Estimated by a model fitted to DFT

We ran surrogate r2SCAN+rVV10 on cubic RuSi(100) on cubic AgI(100) and found that its ideal work of separation (W_sep) is 1.3 J m⁻².

We ran surrogate r2SCAN+rVV10 on cubic HoHg(111) on trigonal La2O3(0001) (remark: this method failed a lab check: work of separation) and found that its ideal work of separation (W_sep) is 1.4 J m⁻².

We ran surrogate r2SCAN+rVV10 on Pm-3m ScPd3(110) on Fd-3m ZrMo2(110) and found that its ideal work of separation (W_sep) is 4.6 J m⁻².

When P42/nmc Nb4O5(201) on P63/mmc NbSe2(0001) is calculated with surrogate r2SCAN+rVV10, the ideal work of separation (W_sep) is 1.5 J m⁻².

When orthorhombic ZrSi(001) on cubic ScPdSb(110) is calculated with surrogate r2SCAN+rVV10 (remark: this method failed a lab check: work of separation), the ideal work of separation (W_sep) is 2 J m⁻².

When P63/mmc Tc(10-10) on Fm-3m Al(100) is calculated with surrogate r2SCAN+rVV10, the ideal work of separation (W_sep) is 4.2 J m⁻².

When cubic Co(110) on rhombohedral ZnSnF6(01-12) is calculated with surrogate r2SCAN+rVV10 (remark: this method failed a lab check: work of separation), the ideal work of separation (W_sep) is 0.6 J m⁻².

We ran surrogate r2SCAN+rVV10 on tetragonal RbAlF4(001) on tetragonal K2PtCl4(001) and found that its ideal work of separation (W_sep) is 0.6 J m⁻².